Predictions of a model fitted to DFT for real and hypothetical materials (not calculations).

ML-r2SCAN+rVV10 predicts that palmierite-type Sr₃V₂O₈(011̄2) on a cubic AlAs(110) substrate (remark: this method failed a lab check) has an interfacial work of separation of 1.19 J/m2.

ML-r²SCAN gives the K/CdS(0001̄) metal-semiconductor junction a specific interface energy γi of -1.99 J/m2.

ML-DD-RSH-CAM predicts that a Ba dopant on a Cs site in orthorhombic Cs₃GdLaS₇Sb (No. 51) (remark: further charges may be stable) has a (1+/0) thermodynamic transition level above the valence band edge of 2.30 eV.

ML-r2SCAN+rVV10 gives amorphous Te₀.₃₉Sb₀.₂₉Se₀.₂Ge₀.₁₂ (remark: a learned potential made the glass) a Young's modulus of 20.6 GPa.

ML-r²SCAN predicts that Y3Si5 on InP(001) has a specific interface energy γi of -0.08 J/m2.

ML-r2SCAN with HSE06's shift predicts that amorphous Te₀.₃₆Ge₀.₃₄Sb₀.₃ (remark: a learned potential made the glass; this method failed a lab check) has a predicted Tauc optical gap of 0.30 eV.

ML-r2SCAN with HSE06's shift predicts that amorphous Zr₀.₄₃Si₀.₃₂Hf₀.₂₅Ox (remark: a learned potential made the glass; this method failed a lab check) has a predicted Tauc optical gap of 5.44 eV.

ML-r²SCAN predicts that tetragonal CoCu₃Pt₄ (No. 123) has a formation energy from the elements of -0.16 eV/atom.

an ML model of a dielectric-dependent hybrid+SOC gives the junction between NaNbO₃ and KTaO₃, coherently strained to (001)-oriented La₀.₅Y₀.₅Ga₀.₇₅In₀.₂₅O₃ (remark: this method failed a lab check) a conduction band offset of KTaO₃ with respect to NaNbO₃ of 0.32 eV.

ML-r2SCAN+rVV10 predicts that amorphous Hf₀.₇₇Lu₀.₁₃Li₀.₁O₁.₇₈ (remark: a learned potential made the glass) has a formation energy per atom of -3.67 eV/atom.

ML-r2SCAN+rVV10 gives tetragonal Mo₂Nb₇Pt₃Te₂₃ (No. 139) a plasma frequency ωp of 1.50 eV.

ML-r²SCAN gives orthorhombic GeIr₆Mn₂PdSb₂ (No. 71) a B0 of 212 GPa.

ML-r2SCAN+rVV10 gives the (011) surface plane of orthorhombic strontium gallium sulfide (SrGa₂S₄) (No. 66) an ionisation energy of 6.64 eV.

ML-r2SCAN+rVV10 gives tetragonal WSi₂(110) on an orthorhombic Ta₃N₅(110) substrate (remark: this method failed a lab check) an interfacial work of separation of 1.98 J/m2.

ML-r2SCAN+U+rVV10 gives tetragonal Ba₅Ni₄O₂₄V₆ (No. 98) a B0 of 99 GPa.

ML-r²SCAN gives monoclinic O₉Sb₄Zn (No. 13) a predicted energy gap of 2.65 eV.

ML-r2SCAN+rVV10 gives amorphous silicon tantalum oxynitride (Si₀.₉₅Ta₀.₀₅O₁.₃₉₈N₀.₄₁₈) (remark: a learned potential made the glass) a volumetric mass density of 2.78 g/cm3.

ML-r²SCAN gives hexagonal Mn₁₂P₇Sr₂ (No. 174) a plasma frequency ωp of 1.16 eV.

ML-r2SCAN+rVV10 predicts that monolayer BiOBr on ZrSiTe has an unrelaxed interfacial cleavage energy of 0.21 J/m2.

ML-r²SCAN predicts that La₃Be/SiO₂ (remark: a learned potential made the glass) has a work of separation with slabs frozen at the interface geometry of 2.90 J/m2.

ML-r²SCAN predicts that trigonal C₂₄Ga₄Re₁₁ (No. 164) has a shear modulus of 208 GPa.

ML-r²SCAN gives a (100)-oriented tetragonal As₄HfLu₂Zn surface (No. 139) a surface formation energy of 0.69 J/m2.

ML-GGA-PBEsol predicts that orthorhombic Ga₆Ti₅ (No. 65) has a ρ(300 K) of 56 uOhm cm.

ML-HSE predicts that monoclinic thallium antimony disulfide (TlSbS₂) (No. 15) has a predicted energy gap of 1.59 eV.

ML-HSE06+SOC predicts that the junction between Ga₀.₄₃₇₅In₀.₅₆₂₅As and Mg₀.₁₈₇₅Cd₀.₈₁₂₅S, coherently strained to (001)-oriented InP (remark: this method failed a lab check) has a conduction band offset of Cd₀.₈₁₂₅Mg₀.₁₈₇₅S with respect to In₀.₅₆₂₅Ga₀.₄₃₇₅As of 0.29 eV.

ML-r2SCAN with HSE06 band edges gives a Li dopant on a Zn site in trigonal O₂SSeSr₂Zn₂ (No. 156) (remark: further charges may be stable) a (1+/0) thermodynamic transition level above the valence band edge of 0.12 eV.

ML-GGA-PBEsol predicts that the (111) surface plane of cubic lanthanum pyrosilicate (La₂Si₂O₇) (No. 227) has an ionisation energy of 5.52 eV.

ML-r²SCAN predicts that orthorhombic GeLaNaO₄ (No. 62) (remark: without LO-TO splitting) has an ω_max(Γ) of 810 cm⁻¹.

ML-r2SCAN with HSE06's shift predicts that amorphous aluminum hafnium strontium lutetium oxynitride (Al₀.₄₈Hf₀.₂₆Sr₀.₁₅Lu₀.₁₁O₀.₈₆N₀.₄₆₃) (remark: a learned potential made the glass; this method failed a lab check) has a predicted Tauc optical gap of 3.96 eV.

ML-r²SCAN predicts that rhombohedral B₆Hg₇O₁₈Zr (No. 148) has an optical dielectric constant of 4.19.

ML-r²SCAN predicts that rhombohedral As₂K₄Zn (No. 166) has a formation energy from the elements of -0.57 eV/atom.

ML-r²SCAN gives the a-SiO₂/gadolinium oxide/a-HfO₂ heterostructure with an interlayer cation sheet density of 10.9×10¹⁴ cm⁻² (remark: a learned potential made the glass; this method failed a lab check; the HfO2 is largely crystalline) a Vt shift of -0.446 V.